| crystal | symmetry | functional | result |
|---|---|---|---|
| MgCrAg$_{5}$Pt$_{4}$W | Cmmm, orthorhombic | ML-r2SCAN | bulk modulus B 149 GPa |
| Ba5Zn7O12 | C2 | ML-r2SCANh | optical permittivity ε$_{opt}$ 3.8 |
| CuPd(110) bonded to KCl(001) | - | ML-r2SCAN+rVV10 with HSE06 band edges | n-SBH 2.9 eV |
| Sr$_{12}$Mg$_{2}$ZrAs$_{8}$S$_{4}$ | P2, monoclinic | ML-HSEsol | estimated band gap 1.7 eV |